Output of a DFT surrogate for known or invented materials:

1. TaPtZn in P6₃/mcm, #193, (10-11)-oriented surface: ML-RPBE adsorption energy of Cl by RPBE -1.72 eV
2. Ni₁₂Cu₂HgSn₅ in Immm, #71, (1 1 2)-oriented surface: ML-r²SCAN adsorption energy of O by r2SCAN 0.16 eV
3. Nb5As4 in I4/m, (110) surface: an ML model of the study of adsorption in HSE06+D4 (starting from r²SCAN's structures) adsorption energy of Cl by HSE06+D4 -1.42 eV
4. MgSnO₃ in R-3, #148, (0001)-oriented surface: an ML model of the study of adsorption in HSE06+D4 (starting from r²SCAN's structures) adsorption energy of F by HSE06+D4 2.12 eV
5. YGe2 in Cmcm, (011) surface: ML-RPBE adsorption energy of CO by RPBE -0.57 eV
6. CoMo₄S₈ in F-43m, #216, (1 0 0)-oriented surface: ML-RPBE adsorption energy of OH by RPBE 0.44 eV
7. Ti3Ga4 in I4/mmm, (105) surface: an ML model of the study of adsorption in HSE06 (starting from r²SCAN+rVV10's structures) adsorption energy of CO by HSE06 -2.15 eV
8. CaLa₁₀Zn₂Fe₃ in R3c, #161, (12-32)-oriented surface: ML-r²SCAN adsorption energy of H by r2SCAN -0.93 eV